Surrogate-model predictions

1. film of cubic Ir(100) on orthorhombic ScAlN$_{2}$(010) [wurtzite (10-10)]: estimated r2SCAN+rVV10 (remark: this method failed a lab check: work of separation) work per unit area to separate the interface into two free surfaces 3.19 J m-2
2. film of tetragonal FeNi(101) on cubic Mg$_{3}$NF$_{3}$(100): estimated r2SCAN+rVV10 (remark: this method failed a lab check: work of separation) work per unit area to separate the interface into two free surfaces 1.68 J m-2
3. film of cubic TiC(100) on tetragonal Ta$_{2}$Se(001): estimated r2SCAN+rVV10 work per unit area to separate the interface into two free surfaces 0.53 J m-2
4. film of trigonal Li$_{2}$CeP$_{2}$(0001) on trigonal Ge$_{2}$Sb$_{2}$Te$_{5}$(0001): estimated r2SCAN+rVV10 work per unit area to separate the interface into two free surfaces 0.41 J m-2
5. Nb(110) bonded to TaN-terminated TaN(0001) (ε-TaN type): estimated r2SCAN+rVV10 (remark: this method has passed no lab check, and failed one on pairs that react) reversible work per unit area to separate the interface into two free surfaces 4.16 J m-2
6. P63/mmc Nb2GaC(0001) on P-3m1 PtSe2(0001): estimated r2SCAN+rVV10 work per unit area to separate the interface into two free surfaces 2.39 J m-2
7. film of hexagonal C(0001) on orthorhombic GeSe(100): estimated r2SCAN+rVV10 (remark: this method failed a lab check: work of separation) work per unit area to separate the interface into two free surfaces 0.32 J m-2
8. I4/m Ti4O5(100) on R-3 ZnSnF6(11-20): estimated r2SCAN+rVV10 (remark: this method failed a lab check: work of separation) work per unit area to separate the interface into two free surfaces 2.8 J m-2